compound  symmetry  case  method  Em [eV]
sodium oxide Na2O2  P63/mmc  Na(i) diffusion, ion charge: 1, path: the easiest  ML-HSE06 on a learned potential's paths  0.24
mercury beryllium sulfide Hg3BeS4  I-42m  migration of the Hg vacancy, ion charge: 2, path: the easiest  ML-r²SCAN on a learned potential's paths  0.78
CaGa3  I4/mmm  Ga migration by the vacancy mechanism, path: the easiest  ML-r²SCAN on a learned potential's paths  0.35
Ac2PdSiO6  P21/c  migration of the Si vacancy, ion charge: 3, path: the easiest  ML-HSE06 on a learned potential's paths  2.94